{"formula": "MgGeN2 (magnesium germanium nitride)", "sg": "I-42d", "xc": "ML-HSE06", "ion-clamped dielectric constant": 4.55}
{"formula": "Hf2Si6As4S7", "sg": "P-3", "case": "niobium replacing hafnium (Nb_Hf)", "xc": "ML-HSE06", "remark": "further charges may be stable", "(+/0) defect level above the top of the valence band [eV]": 0.47}
{"formula": "MnAl2Se3S", "sg": "P1", "xc": "ML-r2SCAN", "optical dielectric constant calculated with r2SCAN": 5.20}
{"formula": "Tl2TeI4Cl2", "sg": "P21/c", "xc": "ML-HSE06", "estimated electronic band gap [eV]": 2.23}
{"formula": "(100) Ba4In2O2S5 surface", "sg": "P4/mbm", "xc": "ML-r2SCAN+rVV10", "IP [eV]": 4.72}
{"formula": "zinc sulfide (001) with a MgPd overlayer", "xc": "ML-r2SCAN with HSE06 band edges", "remark": "this method failed a lab check", "electron barrier height [eV]": 1.15}
{"formula": "amorphous As54Y34Mg12 oxide", "xc": "an ML model of a learned potential", "mass per unit volume [g/cc]": 4.27}
{"formula": "MoCo2Pt", "sg": "I-4m2", "xc": "ML-r2SCAN", "modulus of rigidity (G) [GPa]": 108}
{"formula": "Cu(NH3)2Br", "sg": "C2/c", "xc": "ML-HSE06", "estimated electronic band gap [eV]": 3.62}
{"formula": "(100) YSnIrS4 surface", "sg": "Imma", "case": "from the bulk band edges", "xc": "ML-r2SCAN", "IP [eV]": 4.65}
{"formula": "InGaAs (In content 75%)/AlAsSb (Sb content 75%) interface (substrate: InP(001))", "xc": "ML-HSE06 with spin–orbit coupling", "remark": "this method failed a lab check", "band offset CBM(AlAs0.25Sb0.75) − CBM(In0.75Ga0.25As) [eV]": 1.01}
{"formula": "Mg2SnO4", "sg": "Pbam", "case": "Nb on Sn's site", "xc": "ML-HSE06", "remark": "further charges may be stable", "(+/0) defect level above the top of the valence band [eV]": 3.64}
{"formula": "monolayer PdSe2 on Cu(111)", "xc": "ML-r2SCAN+rVV10", "unrelaxed separation energy per unit area [J m⁻²]": 1.87}
{"formula": "(10-2) Sr2MgAlN3 surface", "sg": "P21", "xc": "ML-r2SCAN", "surface energy σ [J m⁻²]": 0.99}
{"formula": "SrTiO3 (strontium titanium oxide)", "sg": "R-3", "case": "hydrogen in an interstitial position (H_i)", "xc": "ML-r2SCAN with HSE06 band edges", "remark": "further charges may be stable", "(+/0) defect level above the top of the valence band [eV]": 3.98}
{"formula": "ML gallium(II) sulfide/arsenic(0001)", "xc": "ML-r2SCAN+rVV10", "unrelaxed separation energy per unit area [J m⁻²]": 0.22}
{"formula": "InAlAs (In content 68.75%)/In0.625Ga0.375As0.5625Sb0.4375 interface (substrate: Al0.9375Ga0.0625As(001))", "xc": "ML-HSE06 with spin–orbit coupling", "remark": "this method failed a lab check", "band offset VBM(In0.6875Al0.3125As) − VBM(In0.625Ga0.375As0.5625Sb0.4375) [eV]": -0.73}
{"formula": "AgZn2GaO4", "sg": "I-42m", "case": "oxygen-site vacancy (V_O)", "xc": "ML-r2SCAN with HSE06 band edges", "remark": "further charges may be stable", "(0/-) defect level above the top of the valence band [eV]": 1.96}
{"formula": "Ba3HfSe5", "sg": "P4/ncc", "xc": "ML-r2SCAN+rVV10, without spin-orbit coupling, over all directions", "CBM effective mass [m_e]": 1.05}
{"formula": "ruthenium dioxide (100) (P42/mnm)/titanium nickel tin (110) (F-43m) contact", "xc": "ML-r2SCAN+rVV10 with HSE06 band edges", "remark": "this method failed a lab check", "electron barrier height [eV]": 0.28}
{"formula": "Ti4Cu3Ga", "sg": "Pmm2", "xc": "ML-r2SCAN", "K0 [GPa]": 132}
{"formula": "InAgSe3", "sg": "C2/c", "xc": "ML-HSE06", "estimated electronic band gap [eV]": 0.60}
{"formula": "(122) Zr3PdS surface", "sg": "Amm2", "xc": "ML-r2SCAN+D4", "surface energy σ [J m⁻²]": 1.63}
{"formula": "Zr5P2Te4", "sg": "R-3m", "xc": "ML-r2SCAN+rVV10", "estimated electronic band gap [eV]": 0.00}